Values estimated by a neural network for known or invented materials (not first-principles results)

When CrDyS₃ (No. 62) is calculated with ML-r²SCAN, the vib. free energy (1000 K) is -327 meV atom⁻¹. We ran ML-r²SCAN on Cu₂LiNaP₂O₈ (No. 2) and found that its vib. free energy (1000 K) is -178 meV atom⁻¹. When SrBaZnF6 (P21/m) is calculated with ML-r²SCAN, the vib. free energy (1000 K) is -345 meV atom⁻¹. We ran ML-r²SCAN on Co₂GaInMnS₆ (No. 2) and found that its vib. free energy (1000 K) is -349 meV atom⁻¹.